compound, space group, system, method, result
SrPbBr4, C2/m, at 300 K, ML-r2SCAN+rVV10, κ_lat without phonon-isotope scattering 0.93 W/mK
LuO6RhSr3, "R-3c, no. 167", at 300 K, ML-DFT (r2SCAN), κ_lat without phonon-isotope scattering 5.8 W/mK
Y7Ta3O18, P-1, at 300 K, ML-r2SCAN+U, κ_lat without phonon-isotope scattering 3.8 W/mK
Be4GeS3Se5W, "P21, no. 4", at 300 K, ML-r2SCAN+rVV10, κ_lat without phonon-isotope scattering 14.3 W/mK
Sc2Se2Te, "Immm, no. 71", -, ML-r2SCAN+rVV10, "isotropic average of the lattice thermal conductivity tensor at 300 K without isotopic disorder (phonon Boltzmann equation, r2SCAN meta-GGA) 6.4 W/mK"
FNaO6Sr6, "P1, no. 1", at 300 K, ML-DFT (r2SCAN), κ_lat without phonon-isotope scattering 3.9 W/mK
GeMg2P4Si, "P2/c, no. 13", -, ML-DFT (r2SCAN), "isotropic average of the lattice thermal conductivity tensor at 300 K without isotopic disorder (phonon Boltzmann equation, r2SCAN meta-GGA) 11.9 W/mK"
CrNdS3, "Pnma, no. 62", temperature: 300, ML-DFT (r2SCAN), "isotropic average of the lattice thermal conductivity tensor at 300 K without isotopic disorder (phonon Boltzmann equation, r2SCAN meta-GGA) 5.0 W/mK"